Machine-learning estimates, not calculations

ML-r²SCAN+rVV10 gives a P4/mbm YB₄(100)/P2/c YTaO₄(010) junction (remark: this method failed a lab check: work of separation) an interfacial work of separation of 1.1 J/m2.
ML-r²SCAN+rVV10 gives Pnma TiB(101) on Fm-3m TiC(100) an interfacial work of separation of 3.6 J/m2.
ML-r²SCAN+rVV10 gives Cd(0001) on ZnO(10−10) (wurtzite structure) (remark: this method failed a lab check: a work of adhesion's change between two substrates) an interfacial work of separation of 0.9 J/m2.
ML-r²SCAN+rVV10 gives a P6₃/mmc MnSb(101̄1)/I4/mmm K₂MgH₄(001) junction (remark: this method failed a lab check: work of separation) an interfacial work of separation of 0.5 J/m2.
ML-r²SCAN+rVV10 gives a R3̄m RbDyO₂(101̄4)/C2/c LiTa₃O₈(110) junction an interfacial work of separation of 0.8 J/m2.
ML-r²SCAN+rVV10 gives a P4/nmm AcOCl(001)/P4₂/mnm ZnF₂(100) junction an interfacial work of separation of 0.9 J/m2.
ML-r²SCAN+rVV10 gives a Fm3̄m Ir(100)/Fm3̄m Ac(111) junction an interfacial work of separation of 4.4 J/m2.
ML-r²SCAN+rVV10 predicts that a F4̄3m BP(110)/Pnma LaGaO₃(001) junction has an interfacial work of separation of 1.7 J/m2.
ML-r²SCAN+rVV10 gives a P6₃/mmc WSe₂(0001)/P4/nmm CaHBr(001) junction an interfacial work of separation of 0.2 J/m2.
ML-r²SCAN+rVV10 gives a C2/c Cu₆Sn₅(100)/P4mm BaTiO₃(110) junction (remark: this method failed a lab check: work of separation) an interfacial work of separation of 0.7 J/m2.
ML-r²SCAN+rVV10 predicts that a P6₃/mmc Ta₂GaC(0001)/I4/mcm TiSb₂(112) junction has an interfacial work of separation of 3.7 J/m2.
ML-r²SCAN+rVV10 predicts that Pm-3m TiRu(110) on P-6m2 WC(10-10) has an interfacial work of separation of 5.4 J/m2.
ML-r²SCAN+rVV10 predicts that a R3̄m Ti₅Al₂C₃(0001)/P6̄m2 WN(0001) junction has an interfacial work of separation of 6.5 J/m2.
ML-r²SCAN+rVV10 gives a Fm3̄m YP(100)/Fm3̄m ScSe(100) junction an interfacial work of separation of 1.5 J/m2.
ML-r²SCAN+rVV10 gives a Cmcm ZrSi(001)/P6₃mc ZnO(112̄0) junction (remark: this method failed a lab check: work of separation) an interfacial work of separation of 2.1 J/m2.
ML-r²SCAN+rVV10 predicts that a P2₁3 PdGa(110)/P2/c InTaO₄(010) junction (remark: this method failed a lab check: work of separation) has an interfacial work of separation of 1.2 J/m2.
ML-r²SCAN+rVV10 gives a Pm3̄m NdB₆(111)/Pnma SrCaSi(100) junction (remark: this method failed a lab check: work of separation) an interfacial work of separation of 1 J/m2.
ML-r²SCAN+rVV10 predicts that Fd-3m YIr2(111) on R-3m Sr3P2O8(0001) (remark: this method failed a lab check: work of separation) has an interfacial work of separation of 1.8 J/m2.
ML-r²SCAN+rVV10 gives a Cmcm Hf₃AlN(001)/Fd3̄m SrPd₂(100) junction an interfacial work of separation of 3 J/m2.
ML-r²SCAN+rVV10 predicts that a Cmcm SrSn(001)/Pnma SrCaSi(101) junction (remark: this method failed a lab check: work of separation) has an interfacial work of separation of 1.5 J/m2.
ML-r²SCAN+rVV10 gives P4/mbm V3B2(100) on Pm-3m Mg3NF3(100) (remark: this method failed a lab check: work of separation) an interfacial work of separation of 2.2 J/m2.
ML-r²SCAN+rVV10 gives a Pm3̄m ScRh₃(100)/Fd3̄m LaRh₂(111) junction an interfacial work of separation of 3.4 J/m2.
ML-r²SCAN+rVV10 gives R-3m RbTmO2(10-14) on I-42d CuGaS2(110) an interfacial work of separation of 0.8 J/m2.
ML-r²SCAN+rVV10 gives a P6₃/mcm Hf₅Si₃(101̄0)/P4/nmm CaHCl(001) junction (remark: this method failed a lab check: work of separation) an interfacial work of separation of 0.7 J/m2.